Crystal & Symmetry & Functional & Remark & Result \\
\hline
tetragonal ordered Zr0.5Ti0.5S(101) slab & P4/mmm & ML-DFT (r2SCAN) & - & surface energy σ 0.91 J m⁻² \\
Sr6GaN5 & P63/mcm & ML-DFT (r2SCAN) & without LO-TO splitting & maximum zone-center phonon frequency (no LO-TO splitting) 647 1/cm \\